Rough figures, taken from calculations and perturbed at random

GaP, interstitial Zn in charge state 0, zinc-blende | approximate r2SCAN | activation energy for migration (in all three dimensions) 0.9 eV
cubic BN, Ca substituting B and migrating via a B vacancy, q = -4 | approximate r2SCAN | long-range migration barrier (in all three dimensions) 3.54 eV
Ru in P63/mmc, Ag(Ru) diffusing via V(Ru), hcp | approximate r2SCAN | migration barrier (in all three dimensions) 2.86 eV
4H-SiC, As_Si + V_Si complex carrying total charge +1 | approximate r2SCAN (remark: The program warned of excitonic_instability at the lowest form or on the highest hop, so an electronic state may not be the lowest; At the highest saddle the closed shell isn't the lowest electronic state; If the spin changes on the way, to 2 unpaired electrons, the barrier in r2SCAN could be as low as 5.51 eV) | migration barrier (at least along [1 2 0]) 6.19 eV
YOF, He atom at an interstitial site [0], rhombohedral | approximate HSE06 | kinetic barrier to long-range diffusion (within the (0 0 1) plane) 1.74 eV
GaAs in F-43m, Br on interstitial sites carrying total charge +1, zinc-blende | approximate HSE06 | diffusion barrier (in all three dimensions) 1.45 eV
Ga2O3, S_O + V_O complex with charge +2, β-phase | approximate r2SCAN | migration barrier (along [0 1 0]) 1.7 eV
germanium, Sn on Ge moving with a neighbouring V_Ge, q = -1, unpaired electrons: 1 | approximate HSE06 (remark: At the lowest form or the saddle a carrier is only weakly bound, and spreads over much of the supercell; The program warned of excitonic_instability at the lowest form or on the highest hop, so an electronic state may not be the lowest) | rate-limiting migration barrier (in all three dimensions) 1.13 eV